Machine-learning estimates, not calculations

compound & method & remark & result \\
\hline
CoGe(110) on Th(100) & ML-estimated r2SCAN+rVV10 & - & work of separation per unit area 3.42 J/m² \\
YZn(100) on cubic HfO2(111) & ML-estimated r2SCAN+rVV10 & this method failed a lab check: work of separation & work of separation per unit area 1.59 J/m² \\
Ca4Al6O13(100) on ScAuSn(100) & ML-estimated r2SCAN+rVV10 & - & work of separation per unit area 1.19 J/m² \\
P63/mmc Ta4AlC3(0001) on I4/mcm Ni2B(110) & ML-estimated r2SCAN+rVV10 & - & work of separation per unit area 5.03 J/m² \\
TiC(100) on FeGa3(101) & ML-estimated r2SCAN+rVV10 & this method failed a lab check: work of separation & work of separation per unit area 2.13 J/m² \\
Rh2P(110) on RbIO3(11-20) & ML-estimated r2SCAN+rVV10 & this method failed a lab check: work of separation & work of separation per unit area 0.76 J/m² \\
TiAl(101) on a NaCl(001) substrate & ML-estimated r2SCAN+rVV10 & this method failed a lab check: a work of adhesion's change between two substrates & interface separation energy 0.35 J/m² \\
LuIr2(110) on AlF3(01-12) & ML-estimated r2SCAN+rVV10 & this method failed a lab check: work of separation & work of separation per unit area 1 J/m² \\